Calculated results with some random noise added

According to approximate r2SCAN, diffusing H interstitials in charge state -1 in fluorite CaF2 has a kinetic barrier to long-range diffusion (in all three dimensions) of 0.63 eV.

At the approximate HSE06 level, Ti on the Mg sublattice and an empty O lattice site side by side in rock-salt MgO shows a charge-neutral pair binding energy of 0.78 eV.

According to approximate HSE06, an Al atom occupying a Zn site beside Ag in place of one Zn atom in wurtzite ZnO has an energy gain upon Ag_Zn(-1) + Al_Zn(+1) → Ag_Zn–Al_Zn(0) of 0.01 eV.

At the approximate HSE06 level, a H_i interstitial next to an oxygen interstitial in baddeleyite-type HfO2 shows a binding energy of the pair in charge state +2 of -0.21 eV.

At the approximate HSE06 level, Sn at a Si site beside N in place of one O atom in alpha-quartz SiO2 (space group P3221) (remark: the host may rearrange around N_O–Sn_Si(+2)) shows a binding energy of the +2 complex of 1.08 eV.

At the approximate HSE06 level, C on Si's site next to interstitial F in 4H-SiC (remark: the host may rearrange around C_Si–F_i(+1); C_Si–F_i can rearrange into a lower defect) shows a binding energy associated with C_Si(0) + F_i(+1) → C_Si–F_i(+1) of 0.75 eV.

According to approximate HSE06, the N_O substitutional defect in the first coordination shell of substitutional F on the O site in rutile SnO2 has a binding energy (attraction positive) for F_O(+1) + N_O(-1) → F_O–N_O(0) of 0.42 eV.

At the approximate HSE06 level, carbon at a nitrogen site beside carbon in place of one nitrogen atom in cubic BN shows a binding energy (positive if they attract) (C_N(-1) + C_N(-1) → C_N–C_N(-2)) of -0.62 eV.

According to approximate HSE06, Ge substituting for Si paired with Mg substituting for Si in β-Si3N4 has a binding energy of the 0 complex of 0.05 eV.

At the approximate HSE06 level, Ga in place of one Hf atom next to a Ga_Hf substitution in HfZrO4 (space group Pc) (an ordered alloy) (remark: some electrons of Ga_Hf–Ga_Hf(-4) may be the host's own; some electrons of Ga_Hf(-3) may be the host's own; the host may rearrange around Ga_Hf(-3)) shows an energy lowering upon pairing, Ga_Hf(-3) + Ga_Hf(-1) → Ga_Hf–Ga_Hf(-4) of 0.07 eV.

According to approximate HSE06, a complex of substitutional Sn on the Ge sublattice and a H interstitial in SiGe, ordered as zinc blende (the real alloy is random) (remark: Sn_Ge–H_i(+1) can rearrange into a lower defect; Sn_Ge(0) can rearrange into a lower defect) has a binding energy (positive if they attract) (Sn_Ge(0) + H_i(+1) → Sn_Ge–H_i(+1)) of -0.56 eV.

According to approximate r2SCAN, Au on the Ti site paired with a Ti vacancy in C54 TiSi2 has a migration barrier (along [0 1 1]) of 4.2 eV.

At the approximate HSE06 level, C substituting for O in monoclinic ZrO2 (remark: the host may rearrange around C_O(+4)) shows a +4/+3 charge-state transition energy above the VBM of 2.72 eV.

According to approximate r2SCAN, He_int in Ni (space group Fm-3m) (fcc) has an activation energy for migration (in all three dimensions) of 0.17 eV.

According to approximate HSE06, the V_Ge defect next to one N atom in place of a host Ge atom in germanium has a fixed-charge binding energy for N_Ge(0) + v_Ge(-2) → N_Ge–v_Ge(-2) of 1.95 eV.

At the approximate HSE06 level, a single Mn atom replacing Ga with In at a site normally held by Ga as its nearest neighbour in wurtzite GaN (space group P63mc) shows a +1/0 level below the conduction band minimum of 2.16 eV.

According to approximate HSE06, the nearest-neighbour configuration of C on the O sublattice and a single Si atom replacing Ga in β-Ga2O3 has an energy gain upon C_O(0) + Si_Ga(+1) → C_O–Si_Ga(+1) of 0.43 eV.

At the approximate HSE06 level, a complex of Zr at an Al site and a N atom at an interstitial site in wurtzite AlN shows a binding energy for E_F pinned at the conduction band's bottom of 1.58 eV.

According to approximate HSE06, the F_O-In_Sn complex in litharge-type SnO has a E_B (neutral) of 0.71 eV.

According to approximate HSE06, a single O atom replacing C and As on the C sublattice on neighbouring sites in diamond has a +2/+1 ionization level above the VBM of 0.67 eV.

At the approximate HSE06 level, the F_O-N_O complex in sapphire (Al2O3) (remark: F_O–N_O(+4) may not be converged; the host may rearrange around F_O–N_O(+4)) shows a binding energy for F_O(+1) + N_O(+3) → F_O–N_O(+4) of -1 eV.

At the approximate r2SCAN level, P atom at an interstitial site with charge -1 in hexagonal La2O3 shows a hopping barrier for long-range diffusion (within the (0 0 1) plane) of 1.01 eV.

According to approximate HSE06, the first-neighbour pair formed by a single Si vacancy and F at a site normally held by O in zircon, ZrSiO4 (remark: F_O–v_Si(+1) can rearrange into a lower defect; the host may rearrange around F_O–v_Si(+1); F_O–v_Si can rearrange into a lower defect) has a transition level above valence band (+1/0) of 2.29 eV.

At the approximate HSE06 level, interstitial tungsten diffusion in ZnS (space group F-43m) (zinc-blende, charge 0) (remark: The program warned of excitonic_instability at the lowest form or on the highest hop, so an electronic state may not be the lowest; At the highest saddle the closed shell isn't the lowest electronic state; If the spin changes on the way, to 4 unpaired electrons, the barrier in r2SCAN could be as low as 0.61 eV; If the spin changes on the way, to 4 unpaired electrons, the barrier in HSE06 could be as low as 0.64 eV; If the spin changes on the way, to 2 unpaired electrons, the barrier in r2SCAN in the smaller cell could be as low as 0.98 eV) shows a migration barrier (in all three dimensions) of 1.51 eV.